ML estimates for known or invented materials (not calculations).

Calculations on ZrNb3Cu2 (space group Imm2) with ML-DFT-r2SCAN yield a R at λ = 450 nm of 56.5 %.
Calculations on BaSrAu3 (space group Cmcm) with ML-DFT-r2SCAN yield a R at λ = 450 nm of 39.1 %.
With ML-DFT-r2SCAN, we obtain for Ta2TiIn3 (space group Cmmm) a R at λ = 450 nm of 46.7 %.
With ML-DFT-r2SCAN, we obtain for Sr2RhPdSn4 (space group Amm2) a R at λ = 450 nm of 44.8 %.
With ML-DFT-r2SCAN, we obtain for Ti2ZnAl3 (space group P63/mmc) a R at λ = 450 nm of 49.5 %.
With ML-DFT-r2SCAN, we obtain for Ta5GeP3 (space group R-3m) a R at λ = 450 nm of 51.0 %.
Calculations on ScTi3Ni4 (space group R-3m) with ML-DFT-r2SCAN yield a R at λ = 450 nm of 47.3 %.
With ML-DFT-r2SCAN, we obtain for Ca2Pd3Al4Sn (space group P-4m2) a R at λ = 450 nm of 57.6 %.
Calculations on TiTaNbBe (space group F-43m) with ML-DFT-r2SCAN yield a R at λ = 450 nm of 53.2 %.
Calculations on RuPtPd2 (space group Cmmm) with ML-DFT-r2SCAN yield a R at λ = 450 nm of 73.0 %.
Calculations on Zn31Ga6Au3 (space group R-3m) with ML-DFT-r2SCAN yield a R at λ = 450 nm of 81.3 %.
Calculations on YPd4P2 (space group P42/mnm) with ML-DFT-r2SCAN yield a R at λ = 450 nm of 43.0 %.